Estimated by a model fitted to DFT

At the ML-predicted HSE06 level, an Ag atom occupying a Ga site next to a N_i interstitial in α-GaN (remark: shallow levels aren't counted) shows a +1/0 charge-state transition energy above the VBM of 1.18 eV. At the ML-estimated HSE06 level, a complex of carbon substituting for silicon and selenium replacing a germanium atom in zinc-blende SiGe (F-43m) (an ordered alloy) shows a binding energy (positive if they attract) (C_Si(0) + Se_Ge(+1) → C_Si–Se_Ge(+1)) of 0.47 eV. According to surrogate HSE06, N at an O site beside Ag replacing a Ga atom in β-Ga2O3 has a binding energy in the neutral charge state of 1.55 eV. According to ML-HSE06, gallium substituting for silicon beside a gallium atom occupying a carbon site in 4H-SiC has a binding energy (positive if they attract) (Ga_C(+2) + Ga_Si(0) → Ga_C–Ga_Si(+2)) of 1.44 eV. According to ML-predicted HSE06, Hf on Be's site next to Lu on Be's site in alpha-BeO has a binding energy for Hf_Be(0) + Lu_Be(0) → Hf_Be–Lu_Be(0) of 1.98 eV. At the surrogate HSE06 level, Al on Ge's site next to I on Ge's site in germanium shows a fixed-charge binding energy (q = +1) of 1.05 eV. At the ML-estimated HSE06 level, Se in place of one O atom paired with a H interstitial in rutile GeO2 (P42/mnm) shows a neutral complex dissociation energy of 0.13 eV. According to estimated HSE06, yttrium on the cerium site beside a carbon atom occupying an oxygen site in fluorite CeO2 has a complex binding energy, C_O(+2) + Y_Ce(-1) → C_O–Y_Ce(+1) of 0.92 eV. At the ML-HSE06 level, Zn substituting for Zr beside In at a Zr site in monoclinic ZrO2 (P21/c) shows an energy lowering upon pairing, In_Zr(-1) + Zn_Zr(-2) → In_Zr–Zn_Zr(-3) of -0.22 eV. At the estimated HSE06 level, the Zn_La-La_i pair in A-type La2O3 (remark: shallow levels aren't counted) shows a position of the +3/+2 level above the VBM of 0.42 eV. According to surrogate HSE06, the V_Mg defect with a vacant Mg site as its nearest neighbour in rock-salt MgO (remark: shallow levels aren't counted) has a +1/0 level, VBM-referenced of 0.08 eV. According to ML-predicted HSE06, the nitrogen vacancy next to an oxygen interstitial in β-Si3N4 has a binding energy of the complex formed via v_N(+1) + O_i(-2) → v_N–O_i(-1) of 4.12 eV. At the surrogate r2SCAN level, the -5 state of the Cu_Sc–V_Sc complex in Sc2O3 (Ia-3) (bixbyite) shows a kinetic barrier to long-range diffusion of 2.12 eV. According to ML-estimated HSE06, the Sb_Ga-Se_As pair in zinc-blende GaAs (F-43m) (remark: shallow levels aren't counted) has a transition level for +3/+1 relative to the VBM of 0.81 eV. According to ML-HSE06, a complex of C on the B site and substitutional Sn on the B sublattice in bulk hexagonal BN (remark: shallow levels aren't counted) has a position of the -1/-2 level above the VBM of 5.16 eV. At the estimated r2SCAN level, vacancy-assisted Ta on In sites (with V_In) with charge -1 in bixbyite In2O3 shows a migration enthalpy of 3.14 eV. At the surrogate HSE06 level, the Ga-on-In substitution and one Mn atom in an interstitial position side by side in cubic InP (F-43m) (remark: shallow levels aren't counted) shows a transition level above valence band (+2/+1) of 0.5 eV. According to ML-r2SCAN, Br on the O site paired with a O vacancy [+1] in Al2O3 (R-3c) (corundum) has a hopping barrier for long-range diffusion of 4.72 eV. At the ML-estimated HSE06 level, a Cd_Hf substitution paired with Sc substituting for Hf in monoclinic HfO2 (P21/c) (remark: shallow levels aren't counted) shows a ε(0/-1) above the valence band maximum of 0.86 eV. At the estimated r2SCAN level, Cr_Si–V_Si pair with charge +1 in Si (Fd-3m) (diamond-cubic) shows a migration enthalpy of 1.53 eV. According to ML-predicted HSE06, a Li atom occupying a Hf site paired with an extra, interstitial N atom in HfZrO4 (Pc) (an ordered alloy) has a fixed-charge binding energy for Li_Hf(-3) + N_i(+2) → Li_Hf–N_i(-1) of 2.48 eV. According to estimated r2SCAN, Ca in interstitial configuration [+2] in InGaZnO4 (P2/m) (ordered crystalline) has a long-range migration barrier of 1.16 eV. According to ML-predicted HSE06, an extra Ni atom between lattice sites paired with the Li_Al substitutional defect at nearest-neighbour distance in wurtzite AlN (remark: shallow levels aren't counted) has an energy of the -1/-2 transition above the valence band top of 4.04 eV. According to ML-HSE06, the Ta_Zn-N_i pair in wurtzite ZnO (P63mc) has a defect-pair binding energy for Ta_Zn(+2) + N_i(0) → Ta_Zn–N_i(+2) of 2.07 eV. At the estimated HSE06 level, a P_Sn substitution beside Mg substituting for Sn in litharge-type SnO shows an energy gain upon Mg_Sn(0) + P_Sn(+1) → Mg_Sn–P_Sn(+1) of 0.38 eV. According to ML-predicted HSE06, Zn on In's site next to interstitial In in CuAu-I ordered InGaAs2 (P-4m2) (an ordered alloy) has a complex binding energy for total charge 0 of 0.72 eV. According to ML-estimated HSE06, the Cu_i-Cu_i pair in α-quartz SiO2 (remark: shallow levels aren't counted) has a thermodynamic +3/+2 level above the valence band of 0.9 eV. At the estimated HSE06 level, the Sn_Sr substitutional defect adjacent to La substituting for Sr in tetragonal SrTiO3 (I4/mcm) shows a complex binding energy with E_F at the conduction band's bottom of -0.08 eV. At the ML-estimated r2SCAN level, the S_Si–V_Si complex in TiSi2 (Fddd) (C54) shows a long-range migration barrier of 0.97 eV. According to ML-predicted r2SCAN, the +1 state of mobile interstitial P in zinc-blende ZnTe has an energy barrier for diffusion (excluding formation) of 0.49 eV. At the ML-predicted HSE06 level, fluorine at a sulfur site next to nitrogen on the sulfur site in 2H-WS2 (P63/mmc) shows a binding energy associated with F_S(+1) + N_S(-1) → F_S–N_S(0) of 0.91 eV. At the estimated HSE06 level, a complex of the Fe_Ti substitutional defect and Nb on the Ti sublattice at nearest-neighbour separation in anatase TiO2 shows a fixed-charge binding energy (q = +2) of -0.02 eV.